ML estimates for possibly hypothetical materials (not simulated directly)

* Au (100) (Fm-3m) deposited on In6S7 (100) (P2_1/m): ML-r2SCAN+rVV10 with HSE06 band edges (remark: this method failed a lab check) Schottky barrier to the conduction band 0.3 eV
* Pm-3m YB6(110) on Pnna GeAsSe(001): ML-r2SCAN+rVV10 with HSE06 band edges (remark: this method failed a lab check) Schottky barrier to the conduction band 0.9 eV
* Ti2AlC (0001) (P6_3/mmc) deposited on MgAs4 (100) (P4_12_12): ML-r2SCAN+rVV10 with HSE06 band edges (remark: this method failed a lab check) Schottky barrier to the conduction band 0.9 eV
* FeCo (110) (Pm-3m) deposited on InF3 (01-12) (R-3c): ML-r2SCAN+rVV10 with HSE06 band edges (remark: this method failed a lab check) Schottky barrier to the conduction band 0.9 eV
* Ir (100) (Fm-3m) deposited on Sm2O2S (01-11) (P-3m1): ML-r2SCAN+rVV10 with HSE06 band edges (remark: this method failed a lab check; 4f levels left out) Schottky barrier to the conduction band 1.8 eV
* YCo5 (0001) (P6/mmm) deposited on AlN (11-20) (P6_3mc), lattice match 2: ML-r2SCAN+rVV10 with HSE06 band edges (remark: this method failed a lab check) Schottky barrier to the conduction band 2.8 eV
* WP2 (021) (Cmc2_1) deposited on ZrO2 (001) (P4_2/nmc): ML-r2SCAN+rVV10 with HSE06 band edges (remark: this method failed a lab check) Schottky barrier to the conduction band 1.3 eV
* HoTl (110) (Pm-3m) deposited on Gd2Sn2O7 (110) (Fd-3m): ML-r2SCAN+rVV10 with HSE06 band edges (remark: this method failed a lab check; 4f levels left out) Schottky barrier to the conduction band 0.7 eV
* LaB6 (111) (Pm-3m) deposited on BaMg2P2 (0001) (P-3m1), lattice match 2: ML-r2SCAN+rVV10 with HSE06 band edges (remark: this method failed a lab check) Schottky barrier to the conduction band 0.5 eV
* PtSe2 (0001) (P-3m1) deposited on MgSe2 (110) (Pa-3): ML-r2SCAN+rVV10 with HSE06 band edges (remark: this method failed a lab check) Schottky barrier to the conduction band 1.7 eV
* Zr3AlN (001) (Cmcm) deposited on ZrO2 (110) (Fm-3m), lattice match 2: ML-r2SCAN+rVV10 with HSE06 band edges (remark: this method failed a lab check) Schottky barrier to the conduction band 0.7 eV
* Hf3AlN (001) (Cmcm) deposited on SrAu2O4 (101) (I4_1/a): ML-r2SCAN+rVV10 with HSE06 band edges (remark: this method failed a lab check) Schottky barrier to the conduction band 1.0 eV
* TaNi2 (001) (I4/mmm) deposited on CdSe (0001)B (P6_3mc), lattice match 3: ML-r2SCAN+rVV10 with HSE06 band edges (remark: this method failed a lab check) Schottky barrier to the conduction band 0.2 eV
* P63/mmc Zr(10-11) on P21/c Pb2O3(10-2): ML-r2SCAN+rVV10 with HSE06 band edges (remark: this method failed a lab check) Schottky barrier to the conduction band 0.1 eV
* ScS (100) (Fm-3m) deposited on Al2O3 (01-12) (R-3c), lattice match 2: ML-r2SCAN+rVV10 with HSE06 band edges (remark: this method failed a lab check) Schottky barrier to the conduction band 2.9 eV
* Lu (0001) (P6_3/mmc) deposited on Ba3P2O8 (01-15) (R-3m): ML-r2SCAN+rVV10 with HSE06 band edges (remark: this method failed a lab check) Schottky barrier to the conduction band 1.6 eV
* FeAl3Si2 (001) (Pbcn) deposited on AlP (110) (F-43m): ML-r2SCAN+rVV10 with HSE06 band edges (remark: this method failed a lab check) Schottky barrier to the conduction band 0.7 eV
* YSi (111) (Cmcm) deposited on AgAlO2 (10-10) (P6_3/mmc): ML-r2SCAN+rVV10 with HSE06 band edges (remark: this method failed a lab check) Schottky barrier to the conduction band 0.6 eV
* Mg (10-11) (P6_3/mmc) deposited on InAs (110) (F-43m): ML-r2SCAN+rVV10 with HSE06 band edges (remark: this method failed a lab check) Schottky barrier to the conduction band -0.5 eV
* Sn (110) (I4_1/amd) deposited on Sb2Se3 (101) (Pnma): ML-r2SCAN+rVV10 with HSE06 band edges (remark: this method failed a lab check) Schottky barrier to the conduction band 0.3 eV
* TiN (100) (Fm-3m) deposited on CaCN2 (01-12) (R-3m): ML-r2SCAN+rVV10 with HSE06 band edges (remark: this method failed a lab check) Schottky barrier to the conduction band 1.6 eV
* PrCd (100) (Pm-3m) deposited on As2O5 (100) (P2_12_12_1): ML-r2SCAN+rVV10 with HSE06 band edges (remark: this method failed a lab check; 4f levels left out) Schottky barrier to the conduction band -0.1 eV
* Ti2O (01-11) (P-3m1) deposited on RuGa2 (001) (Fddd): ML-r2SCAN+rVV10 with HSE06 band edges (remark: this method failed a lab check) Schottky barrier to the conduction band 0.8 eV
* Pd3Sn (111) (Pm-3m) deposited on GaSe (0001) (P-6m2): ML-r2SCAN+rVV10 with HSE06 band edges (remark: this method failed a lab check) Schottky barrier to the conduction band 0.5 eV